Estimates, from a fitted model

For each compound: ML-estimated band gap energy [electron-volts]; ML-estimated atomic volume [Å³]; ML-estimated heat of formation [eV/atom]
Ca₂C₃NF₄ | 4.31 13.16 -2.15
Cu₂GeS₂.₂Se₀.₈ | 1.50 19.35 -0.36
InAs₀.₈₄Sb₀.₁₆ | 0.24 28.9 -0.26
V₂SrCO₈ | 2.82 13.07 -2.41
Eu2P3Bi | 0.54 25.3 -0.96
cubic Cu₃NbS₃.₆₄Se₀.₃₆ (P4̄3m, #215) | 2.49 20.3 -0.70
FeRhWO6 | 1.30 10.68 -1.70
CrGaCuSe4 | 0.85 21.4 -0.63
LaBiPd | 0.08 26.7 -1.09
K₁.₆Li₀.₄O | 3.17 19.04 -1.42
YV₀.₉₆P₀.₀₄O₄ | 3.75 13.26 -3.19
RbGe₂Se₄ | 1.94 29.7 -0.64
Re₂Zn₂O₇ | 0.21 10.90 -1.66
K₁.₉₄Rb₀.₀₆SnAs₂S₆ | 1.91 25.7 -0.69
tetragonal AlTl₀.₉₆K₀.₀₄Se₂ (I4/mcm, #140) | 1.83 26.4 -0.84
Ho₂Te₃ (holmium(III) telluride) | 0.95 32.6 -1.56
AlHSe₂ | 3.82 21.8 -0.67
PbTa₂O₆ | 3.33 13.36 -2.70
K3TiIn3S6O26 | 3.59 14.01 -1.89
CsPbBr₂.₇₇Cl₀.₂₃ | 2.38 38.5 -1.43
MgSr₂TeO₆ | 4.29 12.38 -2.66
B₁.₉In₀.₁O₃ | 5.16 9.78 -2.62
Ag₂Ba₀.₂₅Mg₀.₇₅SnSe₄ | 1.47 26.7 -0.62
MgHoO₃ | 5.63 11.44 -3.37
Na₂CsSe₆Te | 1.71 30.8 -0.64
Ni₀.₇₁Fe₀.₂₉O | 2.91 9.52 -1.34
CsGaGe₂Se₆ | 2.29 29.2 -0.71
Nd₄Te₃O₄ | 1.61 21.9 -2.81
triclinic Hg₂CdTeO₆ (P1̄, #2) | 2.54 14.27 -0.96
tetragonal MnNdPS (P4/nmm, #129) | 0.79 20.7 -1.51
Ba3Ti2BeS8 | 1.75 24.4 -1.89
Sr2V3Ni3SbO14 | 2.14 12.31 -2.25